Estimates for ideal, clean interfaces

With ML-r²SCAN+rVV10, we obtain for TmIn₃(111) deposited on BP(111)B (remark: this method failed a lab check: work of separation) a work of separation of 2.13 J/m².